Crystal, Space group, Case, Theory, Remark, Result
(201) monoclinic Ca4W3V3Re2 surface, C2/m, -, ML-DFT (r2SCAN), -, surface formation energy 1.1 J/m2
Y, P4132, dilute Ni solute, ML-DFT (r2SCAN), -, solution energy relative to the elemental solute 0.2 eV
tetragonal Zr4MoRu3, P4/mmm, -, ML-DFT (r2SCAN), -, estimated bandgap energy 0.0 eV
amorphous Hf0.77Si0.21Sn0.02O0.8N0.8, -, -, ML-r²SCAN+rVV10, a learned potential made the glass, dens. 8.7 g/cm³
cubic In3AlSb4, P-43m, "migration of the indium interstitial, ion charge: 3, path: the easiest", ML-r²SCAN+rVV10 on a learned potential's paths, -, migration energy ΔE_m 0.7 eV
rhombohedral Zn2FeGa3O8, R-3m, -, ML-r²SCAN+U, -, effective mass (holes) 4 m_e
amorphous As53Te47 (at.%), -, -, ML-hybrid DFT (HSE06), a learned potential made the glass, estimated band gap (tail states excluded) 1.3 eV
"Ir(111)/AgScO2(0001) interface, lattice match 3", -, -, ML-r²SCAN+rVV10, this method failed a lab check, work of separation 1.7 J/m2
LiBaF6, Fm-3m, -, ML-DFT (r2SCAN), -, estimated bandgap energy 0.2 eV
monoclinic Te3O4, C2/m, -, ML-hybrid DFT (HSE06), -, estimated bandgap energy 0.4 eV
"Fe2P/Si(001), with Au segregated at the interface", -, -, ML-DFT (r2SCAN), -, specific interface energy γ_i 1.9 J/m2
orthorhombic Mg5Cd3Ge8P16, Pmm2, Zn_Ge defect, ML-hybrid DFT (HSE06), further charges may be stable, charge-state transition level (0/−) referenced to the VBM 0.2 eV
rhombohedral sodium bismuthate(V) (NaBiO3), R3c, "(11-20) slab, from the bulk band edges", ML-hybrid DFT (HSE06), -, ionization potential (IP) 8.7 eV
amorphous B51Al27Zr15Si7 oxide, -, -, ML-r²SCAN with HSE06's shift, a learned potential made the glass; this method failed a lab check, estimated Tauc bandgap E_g 5.8 eV
Ba3SrAg2Ga6, P6/mmm, -, ML-DFT (r2SCAN), -, estimated bandgap energy 0.0 eV
(11-20) hexagonal Y3NiAlS7 surface, P63, from the bulk band edges, ML-hybrid DFT (HSE06), -, ionization potential (IP) 5.2 eV
rhombohedral PtPd2Sn4, R-3m, -, ML-DFT (r2SCAN), -, intraband plasma frequency 6.3 eV
hexagonal BaCa3Mn4O12, P-6m2, -, ML-hybrid DFT (HSE06), -, clamped-ion dielectric permittivity ε(∞) 5.8
amorphous Ge10Sb31Se59 (at.%), -, -, ML-r²SCAN+rVV10, a learned potential made the glass, per-atom formation energy -0.2 eV atom⁻¹
NiCa2F6, Immm, -, ML-DFT (r2SCAN), -, ε_elec from r2SCAN 2.3
"Pt7Cu on Si(110), with segregated Ti", -, -, ML-r²SCAN with HSE06 band edges, this method failed a lab check, Schottky barrier Φ_n 0.7 eV
amorphous (TeO2)0.702(Al2O3)0.19(ZnO)0.107, -, -, ML-r²SCAN+rVV10, a learned potential made the glass, tensile modulus 57 GPa
triclinic C20H15NO, P-1, -, ML-hybrid DFT (HSE06), -, estimated bandgap energy 3.2 eV
Zn3Sb2P4, P21, P vacancy, ML-hybrid DFT (HSE06), further charges may be stable, charge-state transition level (+/0) referenced to the VBM 0.6 eV